# Output of a DFT surrogate (not first-principles results)

ML-r2SCAN+rVV10 run on orthorhombic RbCuThP₃ (space group Cmcm), at a temperature of 300 K finished: isotopically pure lattice thermal conductivity = 2.8 W/(m K)
ML-r2SCAN run on AgScTiS4 (space group Imma), at 300 K finished: isotopically pure lattice thermal conductivity = 2.0 W/(m K)